Within ML-r2SCAN, SrTaSe3 (P-1) is found to have an imaginary part of the interband dielectric function at 1.25 eV of 2.97.
Within ML-r2SCAN, NiPtY2 (P21/m, #11) is found to have an imaginary part of the interband dielectric function at 1.25 eV of 24.6.
Within ML-r2SCAN, Pt2Si2Sm (P4/nmm, #129) is found to have an imaginary part of the interband dielectric function at 1.25 eV of 19.0.
Within ML-r2SCAN, CN2Zr3 (I4/mmm, #139) is found to have an imaginary part of the interband dielectric function at 1.25 eV of 4.03.
Sr5Ca3Mg2In10Pd20 (P-3) was studied in ML-r2SCAN, where its imaginary part of the interband dielectric function at 1.25 eV equals 17.9.
AsSc8Sn3Te4 (R-3m, #166) was studied in ML-r2SCAN, where its imaginary part of the interband dielectric function at 1.25 eV equals 17.6.
As2Au2Sr3 (C2/m, #12) was studied in ML-r²SCAN+rVV10, where its imaginary part of the interband dielectric function at 1.25 eV equals 6.0.
As2GeLa3 (Immm, #71) was studied in ML-r2SCAN, where its imaginary part of the interband dielectric function at 1.25 eV equals 10.3.
FeYSe2 (R3m) was studied in ML-r²SCAN+rVV10, where its imaginary part of the interband dielectric function at 1.25 eV equals 6.8.
B6Ni12Sc (Cmc21, #36) was studied in ML-r2SCAN, where its imaginary part of the interband dielectric function at 1.25 eV equals 33.7.
Within ML-r2SCAN, Ti2Ru5TlB2 (R3m) is found to have an imaginary part of the interband dielectric function at 1.25 eV of 22.4.
Al3Au2 (Fdd2, #43) was studied in ML-r2SCAN, where its imaginary part of the interband dielectric function at 1.25 eV equals 42.7.
CaTaS3 (P63/mmc) was studied in ML-r2SCAN, where its imaginary part of the interband dielectric function at 1.25 eV equals 1.23.
Within ML-r2SCAN, GaMg2Pt (R3m, #160) is found to have an imaginary part of the interband dielectric function at 1.25 eV of 15.1.
Within ML-r²SCAN+rVV10, Y4GeSb2Se (P2/m) is found to have an imaginary part of the interband dielectric function at 1.25 eV of 13.6.
Within ML-r2SCAN, CaIn9Y2 (R-3m, #166) is found to have an imaginary part of the interband dielectric function at 1.25 eV of 45.8.
Within ML-r²SCAN+rVV10, BiCa8N2 (Immm, #71) is found to have an imaginary part of the interband dielectric function at 1.25 eV of 8.3.
Within ML-r2SCAN, AuMgPd6 (P4/mmm, #123) is found to have an imaginary part of the interband dielectric function at 1.25 eV of 24.3.
Within ML-r2SCAN, Al2CuLa3V3 (P-62m, #189) is found to have an imaginary part of the interband dielectric function at 1.25 eV of 34.5.
Ga2La2Pt (C2/m, #12) was studied in ML-r2SCAN, where its imaginary part of the interband dielectric function at 1.25 eV equals 27.6.
Within ML-r²SCAN+rVV10, CuTeSe2 (Pmn21) is found to have an imaginary part of the interband dielectric function at 1.25 eV of 10.1.
OsZn4Ga (C2/c) was studied in ML-r2SCAN, where its imaginary part of the interband dielectric function at 1.25 eV equals 20.2.
Within ML-r2SCAN, Al12Si7Sr2 (P-3, #147) is found to have an imaginary part of the interband dielectric function at 1.25 eV of 37.4.
Ga10Fe3Cu2Pt5 (Cmcm) was studied in ML-r2SCAN, where its imaginary part of the interband dielectric function at 1.25 eV equals 33.7.
Within ML-r2SCAN, As2SrTa5 (P42/n, #86) is found to have an imaginary part of the interband dielectric function at 1.25 eV of 25.4.
Within ML-r2SCAN, Ti5W3 (P4/mmm, #123) is found to have an imaginary part of the interband dielectric function at 1.25 eV of 29.5.
Sr2Pd3Sn (R-3m) was studied in ML-r2SCAN, where its imaginary part of the interband dielectric function at 1.25 eV equals 26.1.
CuSmZn (P-62m, #189) was studied in ML-r2SCAN, where its imaginary part of the interband dielectric function at 1.25 eV equals 23.3.
ZrMoB2 (Amm2) was studied in ML-r2SCAN, where its imaginary part of the interband dielectric function at 1.25 eV equals 36.2.
Within ML-r2SCAN, V3Mo3Si2 (R32) is found to have an imaginary part of the interband dielectric function at 1.25 eV of 45.3.
Within ML-r2SCAN, TaW3C3 (Pm-3m) is found to have an imaginary part of the interband dielectric function at 1.25 eV of 30.0.
Within ML-r2SCAN, Ge2RuTi2 (P4/mbm, #127) is found to have an imaginary part of the interband dielectric function at 1.25 eV of 27.9.